Values estimated by a neural network for possibly hypothetical materials.

ML-r²SCAN run on solid solution of zinc in nickel at a temperature of 500 K finished: GB segregation free energy = -0.18 eV
ML-r²SCAN run on solid solution of lead in ruthenium at a temperature of 600 K finished: GB segregation free energy = -1.01 eV
ML-r²SCAN run on Cd solute in hcp Co at 800 K finished: GB segregation free energy = -0.58 eV
ML-r²SCAN run on O in Ti at 650 K finished: GB segregation free energy = -0.08 eV
ML-r²SCAN run on solid solution of copper in rhodium at a temperature of 600 K finished: GB segregation free energy = -0.24 eV
ML-r²SCAN run on N in Co at 400 K finished: GB segregation free energy = -0.70 eV
ML-r²SCAN run on solid solution of beryllium in palladium at a temperature of 600 K finished: GB segregation free energy = -0.53 eV
ML-r²SCAN run on N solute in hcp Co at 800 K finished: GB segregation free energy = -0.49 eV
ML-r²SCAN run on Sn in Pd at 550 K finished: GB segregation free energy = -0.25 eV
ML-r²SCAN run on C solute in hcp Co at 800 K finished: GB segregation free energy = -0.54 eV
ML-r²SCAN run on solid solution of sodium in titanium at a temperature of 600 K finished: GB segregation free energy = -0.27 eV
ML-r²SCAN run on Sb in Ir at 800 K finished: GB segregation free energy = -1.02 eV